compound & theory & remark & unrelaxed work of separation [J/m^2] \\
\hline
a-HfSiO4 with a Sr3Mn overlayer & ML-DFT-r2SCAN & a learned potential made the glass & 2.63 \\